Surrogate-model predictions for real and hypothetical materials (not calculations).

crystal, space group, case, functional, remark, result
AlGaN₂ (0001) covered by TaC, -, -, ML-r²SCAN with HSE06 band edges, this method failed a lab check, Schottky barrier height for electrons 2.0 eV
Li in Cu at 650 K, -, -, ML-r2SCAN, -, grain boundary segregation free energy -0.2 eV
HoCuIn, #189, -, ML-r2SCAN, -, intrinsic resistivity at 300 K 27 μΩ-cm
Cd5OSe4, I-4m2, -, ML-GW (G0W0@HSE06), -, estimated band-gap energy 1.6 eV
ML antimonene/TaN (100) interface, -, -, ML-r²SCAN+rVV10 with HSE06 band edges, this method failed a lab check, Schottky barrier height for electrons 0.8 eV
ML Bi₂Te₃/VS₂ interface, -, -, ML-r²SCAN+rVV10 with HSE06 band edges, this method failed a lab check, Schottky barrier height for electrons 0.3 eV
film of rhombohedral Th₃N₄ (0001) on zinc-blende AlSb (110), -, -, ML-r²SCAN+rVV10 with HSE06 band edges, -, hole barrier from the film into the substrate -1.0 eV
K2Nb3Sb2PO16, P1, "K and Sb on each other's sites, charge: 0", ML-r2SCAN, -, formation energy of a pair of neighbouring anti-site defects 3.9 eV
BiAsS₃, #161, "S interstitial migration, path: the easiest", ML-HSE06 on a learned potential's paths, -, migration energy barrier 0.5 eV
Cmcm NbB(111) on Fm-3m VN(100), -, -, ML-r²SCAN+rVV10, this method failed a lab check, interface separation energy 2.7 J/m^2
Mg₉Be₂O₁₀(OH)F, #10, -, "ML-r²SCAN+rVV10, without spin-orbit coupling, over all directions", -, average electron effective mass 0.5 mₑ
"orthorhombic Hf₃AlN (001)/rhombohedral GaF₃ (101̄4) Schottky contact, coincidence cell 2", -, -, ML-r²SCAN+rVV10 with HSE06 band edges, this method failed a lab check, Schottky barrier height for electrons 0.9 eV
non-crystalline Al-Ta-O (cation ratio Al:Ta = 66:34), -, -, ML-r²SCAN+rVV10, a learned potential made the glass, energy of formation ΔEf -3.1 eV atom⁻¹
DyPt4In4, P63/mmc, -, ML-r2SCAN, 4f levels left out, estimated band-gap energy 0.0 eV
Pb (001)–BeAl₂O₄ (100) interface, -, -, ML-r²SCAN+rVV10, this method failed a lab check, work of interfacial separation per unit area 0.8 J/m^2
tetragonal Zr₃Te (110)/cubic RbCl (100) interface, -, -, ML-r²SCAN+rVV10, this method failed a lab check, interface separation energy 0.6 J/m^2
cubic LaP (100)/tetragonal BaMoO₄ (001) interface, -, -, ML-r²SCAN+rVV10, this method failed a lab check, interface separation energy 0.7 J/m^2
BaVAs₂, #71, -, ML-r²SCAN+rVV10, -, formation energy per atom -0.9 eV atom⁻¹
ordered K₁.₅Na₁.₅PS₄, #31, -, ML-r2SCAN, -, effective hole mass 2.9 mₑ
Ta₄Nb₂Ge₂W₄C₅, #194, -, ML-r2SCAN, without LO-TO splitting, highest-frequency Γ mode without LO–TO splitting 680 cm-1
Sn(100) on C-ended Ti3AlC(001) (antiperovskite structure), -, -, ML-r²SCAN+rVV10, this method failed a lab check, work of interfacial separation per unit area 1.9 J/m^2
In₀.₃₇₅Ga₀.₆₂₅As₀.₃₁₂₅P₀.₆₈₇₅/In₀.₆₈₇₅Al₀.₃₁₂₅As₀.₀₆₂₅P₀.₉₃₇₅ on Ge(110), -, -, ML-HSE06 + spin-orbit coupling, this method failed a lab check, electron barrier from the first layer into the second layer 0.1 eV
cubic KCl (100)/rhombohedral CuAlO₂ (011̄2) interface, -, -, ML-r²SCAN+rVV10, this method failed a lab check, interface separation energy 0.4 J/m^2
MgLa₂WO₆, #14, -, ML-r2SCAN, -, B0 157 GPa